# Learned estimates of DFT results for known or invented materials

| Compound | Symmetry | Theory | Highest plasma frequency ω_p in any direction [eV] |
|---|---|---|---|
| Sc2Ni2In | Cmmm | ML-DFT (r2SCAN) | 5.48 |
| monoclinic Zn₂HfTa₃N₆ | C2/m | ML-DFT (r2SCAN) | 4.77 |